Approximate values from a learned model for known or invented materials (not calculations)

| formula | symmetry | system | functional | remark | result |
|---|---|---|---|---|---|
| CaPdPt3 | I4mm | - | ML-DFT-PBEsol | - | modulus of rigidity (G) 60 GPa |
| Mo2AlC | P6_3/mmc | Al hopping between interstitial positions, path: the easiest | ML-r2SCAN on a learned potential's paths | - | E_m 0.2 eV |
| Zr7N8 | P-43m | - | ML-DFT-PBEsol | - | modulus of rigidity (G) 142 GPa |
| Si-Zr-O-N glass (cation ratio Si:Zr = 78:22, N/(N+O) = 0.16) | - | - | ML-r2SCAN+rVV10 | a learned potential made the glass | dens. 3.0 g/cc |
| NaTaO3/KTaO3 heterostructure, strained to KNbO3 (001) | - | - | an ML model of a dielectric-dependent hybrid with spin–orbit coupling | this method failed a lab check | valence-band offset (first layer minus the second layer) 0.0 eV |
| Zr2Ni2Zn | P4/mbm | - | ML-DFT-r2SCAN | - | bare plasma frequency ω_pl 3.8 eV |
| KRb3Be3CrTc2N10 | Cmc2_1 | temperature: 300 | ML-DFT-r2SCAN | - | average lattice thermal conductivity κ_L at 300 K without isotope scattering (Boltzmann transport equation, r2SCAN) 2.4 W/(m·K) |
| Mg2SnBi2Se3F6 | P21/c | - | ML-DFT-HSE06 | - | estimated E_gap 1.5 eV |
| AlAs1−xSbx (x = 0.3125)/InxGa1−xAs (x = 0.6875) heterostructure, strained to GaAs (001) | - | - | ML-HSE06 with spin–orbit coupling | this method failed a lab check | valence-band offset (first layer minus the second layer) -0.2 eV |
| AuGaTeS | Cc | - | ML-DFT-r2SCAN | - | ε(0) 12 |
| PbHfxTi1−xO3 (x = 0.75)/CaSnO3 heterostructure, strained to LaGa0.25Sc0.75O3 (001) | - | - | an ML model of a dielectric-dependent hybrid with spin–orbit coupling | this method failed a lab check | valence-band offset (first layer minus the second layer) 1.6 eV |
| stack of two Mn2NiSe4 monolayers | - | - | ML-r2SCAN+rVV10 | this method failed a lab check | energy per unit area required to separate the layers 0.47 J/m2 |